Formula  Symmetry  System  Method  Remark  Result
Fr2KBr3  P-3m1  K migration by the interstitial mechanism, charge: 1, path: the easiest  ML-r2SCAN+rVV10 on a learned potential's paths  -  diffusion barrier 0.3 eV
rhombohedral Bi (01-12) grown on tetragonal InGaSb2 (100) [zincblende (110)]  -  -  ML-r2SCAN+rVV10  this method failed a lab check  ideal work of separation (W_sep) 0.5 J/m^2
YInSi(131)  Cmcm, #63  -  ML-r2SCAN  -  work function 3.9 eV
Tc5Pt7  P4/mmm, #123  -  ML-r2SCAN  -  modulus of elasticity in shear 137 GPa
CuMoH6  P-1, #2  for T = 300 K  ML-r2SCAN+U  -  monoisotopic lattice thermal conductivity 5 W m-1 K-1
Li2BaMnV2O8  P-3, #147  -  ML-r2SCAN+U  -  predicted VBM–CBM gap 2.7 eV
Hf2NiPt5  P-1, #2  -  ML-r2SCAN  -  ħω_p 2.9 eV
GaSb–Mg0.9375Hg0.0625Se heterointerface, (001) orientation, at the in-plane lattice constant of In0.55Ga0.45As  -  -  ML-HSE06 with spin–orbit coupling  this method failed a lab check  VBO (GaSb relative to Hg0.0625Mg0.9375Se) 2.4 eV